According to ML-r²SCAN, CaIn10O16 [R3m] (at a temperature of 300 K) has a lattice thermal conductivity κ_pure of isotopically pure material of 5.9 W m⁻¹ K⁻¹.

According to ML-r2SCAN+rVV10, Ba3InTe4Br [I4/mcm] (at a temperature of 300 K) has a lattice thermal conductivity κ_pure of isotopically pure material of 0.50 W m⁻¹ K⁻¹.

According to ML-r²SCAN, Ba2YSbO6 [C2/m] (at a temperature of 300 K) has a lattice thermal conductivity κ_pure of isotopically pure material of 2.11 W m⁻¹ K⁻¹.

According to ML-r2SCAN+rVV10, CdTePRh3S6 [P-1] (temperature: 300) has a κL (avg., isotopically pure, 300 K, r2SCAN-BTE) of 4.1 W m⁻¹ K⁻¹.